# Machine-learning estimates

BaSrCaBr6 (space group P-31c) | ML-r2SCAN+rVV10, without spin-orbit coupling, over all directions | m$_e$* 0.43 m_e
V$_8$Li$_6$SrB$_{18}$F$_2$ (space group #1) | ML-DFT-r2SCAN | E$_{form}$ -0.87 eV per atom
Cr3FeSn6GeAs11 (space group P63mc) | ML-DFT-r2SCAN | estimated band gap 0.00 eV
HfSi$_2$(010)/KTbS$_2$(10$\bar{1}$4) interface | ML-r2SCAN+rVV10 with HSE06 band edges (remark: this method failed a lab check; 4f levels left out) | Schottky barrier height for electrons 0.60 eV
SnHfPd$_2$(110) slab (space group #225) | ML-DFT-r2SCAN | electron work function 4.31 eV
a-Si$_{0.68}$Al$_{0.19}$Zr$_{0.13}$O$_{1.385}$N$_{0.346}$ | ML-r2SCAN+rVV10 (remark: a learned potential made the glass) | elastic modulus 109 GPa
TlErS$_2$(0001)/YOF(0001) | ML-r2SCAN+rVV10 (remark: this method failed a lab check) | ideal work of separation 0.20 J m-2
BaAg2SnSe4 (space group Ama2) | ML-r2SCAN and r2SCAN+rVV10 | total (electronic + ionic) dielectric constant 11.7
Hg$_4$Cu$_6$Hf$_5$Br$_{18}$Cl$_{12}$ (space group #148) | ML-r2SCAN+rVV10 | effective mass of a hole (m*$_h$) 7.6 m_e
Al$_8$B$_4$C$_3$ (space group #167) | ML-DFT-r2SCAN (remark: without LO-TO splitting) | maximum zone-center phonon frequency (no LO-TO splitting) 914 cm⁻¹
NbIr$_3$(111)/PtS(112) interface | ML-r2SCAN+rVV10 with HSE06 band edges (remark: this method failed a lab check) | Schottky barrier height for electrons 0.68 eV
AlMo$_2$W (space group #131) | ML-DFT-r2SCAN | compression modulus 246 GPa
Ti$_3$CN (space group #8), neutral N vacancy defect (VN), N-rich | ML-DFT-r2SCAN | ΔE$_f$ 4.45 eV
Fe(110) on MoB(112) (α-MoB type) | ML-r2SCAN+rVV10 (remark: this method failed a lab check) | ideal work of separation 4.62 J m-2
a-Si$_{0.65}$La$_{0.28}$Al$_{0.07}$O$_{1.09}$N$_{0.49}$ | an ML model of a learned potential | dens. 3.92 g/cc
Ir$_3$Zr$_5$(11$\bar{2}$2) slab (space group #178) | ML-DFT-r2SCAN | γ$_{surf}$ 1.95 J m-2